At the ML-r²SCAN level, Li$_2$MnTiSe$_4$ [P2/m] shows a maximum plasma frequency of 1.4 eV.